However they are worded, all statements below give machine-learned estimates of the named method's results, not calculations or measurements. Some random noise has been added.

For a system consisting of a vacancy whose nearest neighbours include one Mg and three Be in Ge (Fd-3m) (remark: all defects neutral), the ML-estimated HSE06 total cluster binding energy is 2.6 eV.
Entry for silicon with Na at an interstitial site sitting right next to one S atom in an interstitial position: ML-estimated HSE06 neutral complex binding energy = about 1.3 eV.
At the ML-estimated HSE06 level, the pairing energy (isolated neutral defects minus neutral pair, positive if bound) for a defect pair in SiGe (F-43m) with one In atom in place of a host Ge atom next to Cu on the Ge sublattice is 0.5 eV.
Using ML-estimated HSE06, we find that the binding energy (energy released when two neutral defects form a neutral pair) for germanium with the C_Ge substitutional defect sitting right next to Au on the Ge sublattice is 0.0 eV.
Property: neutral-pair binding energy (positive when the pair is more stable than its separate neutral parts); system: substitutional Cd and the Mo interstitial on neighbouring sites in Si; ML-estimated HSE06 value: 2.1 eV.
Next is the S_i defect immediately neighbouring Ag on a host lattice site in Ge, where ML-estimated HSE06 puts the neutral-state binding energy at 0.37 eV.
ML-estimated HSE06 puts the sequential binding energy (energy with which the preformed neutral cluster holds one further neutral interstitial) for a cluster of two P substituted next to a vacancy in silicon with interstitial Fe attached at 3.4 eV.
Method: ML-estimated HSE06; property: pair binding energy; structure: a complex of the P_Ge substitutional defect and the Ca_Ge substitutional defect at nearest-neighbour separation in SiGe, ordered as zinc blende (the real alloy is random) (remark: all defects neutral); value: 1.2 eV.
The ML-estimated HSE06 pair binding energy for Pd substituting for Si adjacent to substitutional W in silicon (remark: all defects neutral) is about 0.82 eV.
With ML-estimated HSE06, the binding energy for Pt at a site normally held by Si immediately neighbouring Li at a site normally held by Si in SiGe (remark: all defects neutral) is 0.72 eV.
Evaluating the binding energy (cost of moving the two defects far apart, all species neutral) for an interstitial Pt atom and a substitutional As atom side by side in germanium with ML-estimated HSE06 gives 0.4 eV.
Based on ML-estimated HSE06, the neutral-pair binding energy for Al occupying one Ge site with P occupying one Si site as its nearest neighbour in SiGe is estimated at 2.0 eV.
Next is substitutional Sc and Ca on a host lattice site in adjacent positions in the silicon lattice, where ML-estimated HSE06 puts the binding energy (separated minus paired, all defects neutral) at 2.2 eV.
In the case of a dopant-vacancy complex of composition SnTe2V in Si (remark: all defects neutral), the total binding energy from ML-estimated HSE06 is about 6.8 eV.
Applied to Si containing Bi occupying one Si site and a substitutional Mn atom as nearest neighbours, ML-estimated HSE06 gives the binding energy (cost of moving the two defects far apart, all species neutral) as 1.7 eV.
We report the ML-estimated HSE06 interstitial-to-cluster binding energy for the defect in silicon made by adding Sc at an interstitial site to a vacancy decorated with four N on adjacent substitutional sites (remark: all defects neutral) as 1.5 eV.
